Values estimated by a neural network for possibly hypothetical materials

Task: estimate the ML-r2SCAN+rVV10 result for the point defect V_P⁰ in tetragonal Ga2LaP3 in I-4m2 (P-rich limit).
Answer: formation energy 1.41 eV

Task: estimate the ML-DFT (r2SCAN) result for the point defect V_O⁰ in monoclinic ordered Ca2Ge0.5Si0.5O4 in P2_1/m (O-rich limit).
Answer: formation energy 3.86 eV

Q: What does ML-DFT (r2SCAN) give for the point defect V_O⁰ in cubic YBa2SbO6 in Fm-3m (O-rich limit)?
A: The formation energy is 4.84 eV.

Task: estimate the ML-DFT (r2SCAN) result for the point defect V_Ga⁰ in tetragonal WRuTc4GaIn in P4/mmm (Ga-rich limit).
Answer: formation energy 2.92 eV

Q: What does ML-r2SCAN+U give for the point defect V_F⁰ in cubic NbMnF6 in Fm-3m (F-rich limit)?
A: The formation energy is 5.72 eV.

Q: What does ML-DFT (r2SCAN) give for the point defect V_S⁰ in rhombohedral ordered Mg0.5Zn0.5Se0.5S0.5 in R3m (S-rich limit)?
A: The formation energy is 4.46 eV.

Q: What does ML-DFT (r2SCAN) give for the point defect V_Te⁰ in tetragonal ordered CdTe0.5S0.5 in I-42d (Te-rich limit)?
A: The formation energy is 2.65 eV.

Task: estimate the ML-DFT (r2SCAN) result for the point defect V_Cr⁰ in orthorhombic PtIrCo2Cr4 in Pmmn (Cr-rich limit).
Answer: formation energy 1.86 eV

Task: estimate the ML-DFT (r2SCAN) result for the point defect V_Ru⁰ in trigonal Ru7Li in P-3m1 (Ru-rich limit).
Answer: formation energy 2.01 eV

Task: estimate the ML-DFT (r2SCAN) result for the point defect V_Au⁰ in hexagonal GaAuPd in P-62m (Au-rich limit).
Answer: formation energy 0.76 eV

Q: What does ML-DFT (r2SCAN) give for the point defect V_S⁰ in triclinic Ge2As2S7 in P-1 (S-rich limit)?
A: The formation energy is 0.87 eV.

Q: What does ML-DFT (r2SCAN) give for the point defect V_O⁰ in tetragonal ZnY2GeO6 in I-42m (O-rich limit)?
A: The formation energy is 4.22 eV.